Estimated by a model fitted to DFT

Task: estimate the estimated HSE06 result for the (Na_Ga + Ga_N) complex in wurtzite GaN in P6_3mc, hexagonal.
Answer: binding energy (positive if they attract) (Ga_N(+1) + Na_Ga(-2) → Ga_N–Na_Ga(-1)) 2.05 eV

Q: What does ML-predicted HSE06 give for In on Al's site next to interstitial Co in α-Al2O3 in R-3c?
A: The binding energy (positive if they attract) (In_Al(-1) + Co_i(-1) → In_Al–Co_i(-2)) is 1.03 eV.

Task: estimate the ML-estimated HSE06 result for the (Cl_i + P_Ga) complex in zinc blende GaAs in F-43m, cubic.
Answer: binding energy (positive if they attract) (P_Ga(0) + Cl_i(-1) → P_Ga–Cl_i(-1)) 0.92 eV

Task: estimate the ML-HSE06 result for the (Na_i + Ti_Zr) complex in monoclinic ZrO2 in P2_1/c, monoclinic.
Answer: binding energy (positive if they attract) (Ti_Zr(-1) + Na_i(+1) → Ti_Zr–Na_i(0)) 0.68 eV

Q: What does ML-estimated HSE06 give for the (Ni_i + Al_Si) complex in 3C-SiC?
A: The binding energy (positive if they attract) (Al_Si(0) + Ni_i(+1) → Al_Si–Ni_i(+1)) is 1.19 eV.

Q: What does ML-HSE06 give for Mg on In's site next to Y on In's site in bixbyite In2O3 in Ia-3?
A: The binding energy (positive if they attract) (between neutral defects) is 0.1 eV.

Q: What does estimated r2SCAN give for interstitial platinum (Pt_i) diffusion in β-Ga2O3 (q=+4)?
A: The migration barrier is 1.69 eV.

Q: What does ML-predicted HSE06 give for the (W_Hf + B_Si) complex in zircon-type HfSiO4?
A: The binding energy (positive if they attract) (B_Si(0) + W_Hf(+2) → B_Si–W_Hf(+2)) is 0.19 eV.

Task: estimate the ML-HSE06 result for the (Na_i + Na_Hf) complex in monoclinic HfO2 in P2_1/c, monoclinic.
Answer: binding energy (positive if they attract) (Na_Hf(+1) + Na_i(+1) → Na_Hf–Na_i(+2)) 0.16 eV

Task: estimate the ML-predicted HSE06 result for the (V_O + Cl_O) complex in anatase (TiO2).
Answer: binding energy (positive if they attract) (between neutral defects) 0.1 eV

Task: estimate the ML-HSE06 result for interstitial molybdenum (Mo_i) diffusion in fluorite-type CaF2 (q=+4).
Answer: migration barrier 2.48 eV

Q: What does ML-HSE06 give for the (Cd_Ge + C_O) complex in argutite (GeO2)?
A: The binding energy (positive if they attract) (between neutral defects) is 4.07 eV.

Q: What does surrogate HSE06 give for the (K_i + P_C) complex in cubic diamond (C) (remark: shallow levels aren't counted)?
A: The transition level above valence band (+1/0) is 4.3 eV.

Q: What does surrogate HSE06 give for the (Pd_Si + Ag_Si) complex in Si-I?
A: The binding energy (positive if they attract) (Ag_Si(0) + Pd_Si(+1) → Ag_Si–Pd_Si(+1)) is 1.55 eV.

Task: estimate the ML-estimated r2SCAN result for interstitial copper (Cu_i) diffusion in orthorhombic YF3 (q=+2).
Answer: migration barrier 1.41 eV

Task: estimate the ML-estimated HSE06 result for the (P_B + Be_B) complex in cubic BN in F-43m, cubic.
Answer: binding energy (positive if they attract) (between neutral defects) 5.15 eV